Approximate values: calculated results with some random noise added.

For an Au3Cu/ZnSe(001) Schottky contact (remark: this method failed its lab check), the p-type SBH expected from approximate r2SCAN with HSE06 band edges is about 0.98 eV.
Note on tetragonal CuAlS2(101) contacted by orthorhombic TiGe2(111) (remark: this method failed a lab check: a barrier's change between two metals on one substrate): p-type SBH with approximate r2SCAN+rVV10 with HSE06 band edges is about 1.43 eV.
Approximate r2SCAN+rVV10 with HSE06 band edges p-type SBH for cubic ZnS(110) contacted by cubic Ir(110) (remark: this method failed a lab check: a barrier's change between two metals on one substrate): 2.19 eV.
Method: approximate r2SCAN with HSE06 band edges; property: p-type SBH; structure: a LuB2/GaN(0001) Schottky contact (remark: this method failed its lab check); value: about 3.1 eV.
Using approximate r2SCAN+rVV10 with HSE06 band edges, we find that the p-type SBH for cubic GaAs(100) contacted by monoclinic Ir4Si5(001) (remark: this method failed a lab check: a barrier's change between two metals on one substrate) is 0.78 eV.
With approximate r2SCAN+rVV10 with HSE06 band edges, the p-type SBH for monolayer PtTe2 on NiSi2(111) (remark: this method failed a lab check: a barrier's change between two contacts, against spectra) is about -0.39 eV.
Using approximate r2SCAN with HSE06 band edges, we find that the p-type SBH for a crystalline NbTiN2 gate on a-HfSiO4, with 4.5 interfacial O atoms per nm² (remark: a learned potential made the glass; doubtful) is about 3.51 eV.
We consider a Pd2Si/Cd2SeTe(001) Schottky contact (remark: this method failed a lab check: a barrier's change between two contacts on one III–V crystal; this method failed a lab check: a barrier's change between two nitrides or other such compounds on Si or Ge), for which the approximate r2SCAN with HSE06 band edges p-type SBH is 1.0 eV.
System: rhombohedral CaSnF6(01-12) contacted by orthorhombic ScGe(001) (remark: this method failed a lab check: a barrier's change between two metals on one substrate); functional: approximate r2SCAN+rVV10 with HSE06 band edges; p-type SBH: 7.44 eV.
When rhombohedral ZnPdF6(01-12) contacted by tetragonal TiGa3(112) (remark: this method failed a lab check: a barrier's change between two metals on one substrate) is treated with approximate r2SCAN+rVV10 with HSE06 band edges, the p-type SBH is about 3.53 eV.
What does approximate r2SCAN with HSE06 band edges give for the p-type SBH of a Tb/6H-SiC(0001) Schottky contact (remark: this method failed its lab check; 4f levels left out)? about 2.0 eV.
Approximate r2SCAN with HSE06 band edges predicts the p-type SBH for a Zr3Ir/GaAs(001) Schottky contact (remark: this method failed its lab check) to be 0.9 eV.
The short answer is that the approximate r2SCAN with HSE06 band edges p-type SBH for a TaSi2/Si(110) Schottky contact, with P segregated at the interface (remark: this method failed its lab check) is about 0.68 eV.
The approximate r2SCAN with HSE06 band edges p-type SBH for a Dy/SiGe(001) Schottky contact (remark: 4f levels left out) is 1.00 eV.
